Calculated results with some random noise added

When Ca on Ga's site next to In on Ga's site in β-Ga2O3 (C2/m) is calculated with approximate HSE06, the transition level ε(0/+1) measured from the VBM is 0.19 eV.
We ran approximate HSE06 on the Ge_Al–Si_Al pair in sapphire (Al2O3) and found that its transition level ε(0/+2) measured from the VBM is 5.7 eV.
We ran approximate HSE06 on the Si_Ga–V_Ga pair in wurtzite GaN (P63mc) and found that its transition level ε(0/+1) measured from the VBM is 1.5 eV.
When the F_O–Ti_Hf pair in ordered Hf0.5Zr0.5O2 (Pc) (long-range-ordered alloy) is calculated with approximate HSE06, the transition level ε(0/+1) measured from the VBM is 3.83 eV.
When the Nb_Hf–Sn_Hf pair in monoclinic HfO2 (P21/c) is calculated with approximate HSE06, the transition level ε(−3/−2) measured from the VBM is 4.78 eV.
We ran approximate HSE06 on F on O's site next to Si on La's site in hexagonal La2O3 (P-3m1) and found that its transition level ε(0/+2) measured from the VBM is 4.65 eV.